Surrogate-model predictions

Task: estimate the surrogate HSE06 result for Li on Ga's site next to Te on O's site in β-Ga2O3 (C2/m).
Answer: binding energy for all-neutral constituents 3.12 eV

Task: estimate the ML-HSE06 result for a La atom occupying a Hf site next to interstitial Co in HfSiO4 (I41/amd).
Answer: binding energy with the Fermi level at mid-gap 0.6 eV